Estimated by a model fitted to DFT

| Formula | Functional | Remark | Result |
|---|---|---|---|
| ZrNi3(10-10) (P63/mmc)/RbTmO2(10-11) (R-3m) interface | estimated r2SCAN+rVV10 | this method failed a lab check: work of separation | work of separation (WoS) 1.5 J/m^2 |
| P-3m1 Ta2C(10-10) on P-6m2 TaN(10-11) | estimated r2SCAN+rVV10 | - | work of separation (WoS) 4.8 J/m^2 |
| FeB(210) (Pnma)/Ni3Sn4(001) (C2/m) interface | estimated r2SCAN+rVV10 | - | work of separation (WoS) 2.5 J/m^2 |
| P42/mnm TiO2(110) on P-4m2 CdZnTe2(100) [zincblende (110)] | estimated r2SCAN+rVV10 | - | work of separation (WoS) 0.6 J/m^2 |
| Cmcm Ta3N5(001) on P-31m SrSb2O6(10-11) | estimated r2SCAN+rVV10 | - | work of separation (WoS) 2.2 J/m^2 |
| NiSb2(010) (Pnnm)/LaAlO3(11-20) (R-3c) interface | estimated r2SCAN+rVV10 | this method failed a lab check: work of separation | work of separation (WoS) 0.8 J/m^2 |
| Pd(111)/C-terminated Ti3AlC(111) | estimated r2SCAN+rVV10 | this method has passed no lab check, and failed one on pairs that react | interfacial cleavage energy 4.4 J/m^2 |
| PdTe(0001) (P63/mmc)/KErS2(0001) (R-3m) interface | estimated r2SCAN+rVV10 | this method failed a lab check: work of separation | work of separation (WoS) 0.5 J/m^2 |